Estimates for ideal, clean interfaces

crystal	functional	remark	W_sep [J m-2]
monoclinic cobalt monogermanide (110)/bcc tantalum(100) junction	ML-r2SCAN+rVV10	-	4.56
tetragonal Nb4N5(100)/hexagonal LiPd(10-11) junction	ML-r2SCAN+rVV10	-	1.96
β-Mo2N(001)/hexagonal rhenium(0001) junction	ML-r2SCAN+rVV10	-	4.23
CuPd(110) on vanadium disilicide (11−21)	ML-r2SCAN+rVV10	this method has passed no lab check, and failed one on pairs that react	3.52
F-43m YNiBi(110) on Pnma CaSnO3(001)	ML-r2SCAN+rVV10	-	1.91
fcc platinum(110)/cubic ScPd3(100) junction	ML-r2SCAN+rVV10	-	4.44
Pnma Ni3B(010) on Fm-3m CdF2(111)	ML-r2SCAN+rVV10	this method failed a lab check: work of separation	1.32
hexagonal ruthenium(10-11)/tetragonal pentaniobium trisilicide (101) junction	ML-r2SCAN+rVV10	-	5.39